YRu2(111) surface [Fd-3m, no. 227] was studied in ML-r2SCAN meta-GGA, where its surface energy equals 1.91 J/m².

Within ML-r2SCAN+rVV10, trigonal SrMg2As2(10-11) deposited on orthorhombic AlInN2(100) [wurtzite (11-20)] (remark: this method failed a lab check) is found to have a work of separation of 1.38 J/m².

A dilute Sn solute in body-centered tetragonal indium metal was studied in ML-r2SCAN meta-GGA, where its heat of solution from its element equals 0.41 eV.

RbCaCl3 [I-42d] (at 300 K) was studied in ML-r2SCAN+rVV10, where its isotopically pure lattice thermal conductivity equals 0.58 W/(m K).

Cr8Ga8Fe3Au9 [C2/m, no. 12] was studied in ML-r2SCAN meta-GGA (remark: without LO-TO splitting), where its highest zone-center phonon frequency equals 256 cm⁻¹.

BiFeSiO5 [P2_1/c, no. 14] was studied in ML-r2SCAN meta-GGA, where its estimated band gap equals 2.03 eV.

Within ML-r2SCAN+rVV10, amorphous Al56Si26Hf18 oxynitride with 10% N (remark: a learned potential made the glass) is found to have a Young's modulus of 137 GPa.

TlSbCl6 [C2/c, no. 15] was studied in ML-r2SCAN+rVV10, where its hole mass equals 3.5 m_e.

tetragonal CdSnP2(110) deposited on cubic CdSe(110), coincidence cell 3 was studied in ML-r2SCAN+rVV10 (remark: this method failed a lab check), where its work of separation equals 1.08 J/m².

A neutral vacant cobalt site in VMn2Co5 [I4/mmm, no. 139] (Co-rich growth conditions) was studied in ML-r2SCAN meta-GGA, where its formation energy equals 1.90 eV.

the InxAl1−xAs (x = 0.0625)/InxAl1−xAs (x = 0.5625) interface, (001) orientation, at the in-plane lattice constant of InP was studied in ML-HSE06+SOC (remark: this method failed a lab check), where its electron barrier from the first layer into the second equals -0.23 eV.

CoMo4W4 [P-1] was studied in ML-r2SCAN meta-GGA, where its plasma frequency equals 4.51 eV.

Within ML-r2SCAN meta-GGA, TiMo2C3 [R-3m] (remark: without LO-TO splitting) is found to have a highest zone-center phonon frequency of 721 cm⁻¹.

Within ML-HSE06+SOC, the In0.1875Ga0.8125As0.25P0.5625Sb0.1875/In0.1875Al0.6875Ga0.125As0.5625Sb0.4375 interface, (001) orientation, at the in-plane lattice constant of InP (remark: this method failed a lab check) is found to have an electron barrier from the first layer into the second of 0.54 eV.

Within an ML model of a learned potential, melt-quenched amorphous SiSbSeS (atomic ratio Si:Sb:Se:S = 9:4:75:12) is found to have a density of 3.70 g/cm³.

orthorhombic InS(100)/tetragonal Ga2Te5(101) was studied in ML-r2SCAN+rVV10 with HSE06 band edges, where its valence offset (film less substrate) equals -1.34 eV.